1L GeSe in contact with As(01-12) | ML-r2SCAN+rVV10 with HSE06 band edges (remark: this method failed a lab check) | φBn 1.17 eV
monolayer SnS2 on Co(0001) | ML-r2SCAN+rVV10 with HSE06 band edges (remark: this method failed a lab check) | φBn 0.40 eV
monolayer SnSe on Pt(111) | ML-r2SCAN+rVV10 with HSE06 band edges (remark: this method failed a lab check) | φBn 0.87 eV
1L MoTe2 in contact with Au(110) | ML-r2SCAN+rVV10 with HSE06 band edges (remark: this method failed a lab check) | φBn 0.54 eV
1L PtSe2 in contact with IrO2(110) | ML-r2SCAN+rVV10 with HSE06 band edges (remark: this method failed a lab check) | φBn 1.06 eV
monolayer antimonene on Ta(110) | ML-r2SCAN+rVV10 with HSE06 band edges (remark: this method failed a lab check) | φBn 0.80 eV
1L SnS in contact with Y(0001) | ML-r2SCAN+rVV10 with HSE06 band edges (remark: this method failed a lab check) | φBn 0.91 eV
1L phosphorene in contact with Ir(111) | ML-r2SCAN+rVV10 with HSE06 band edges (remark: this method failed a lab check) | φBn 0.39 eV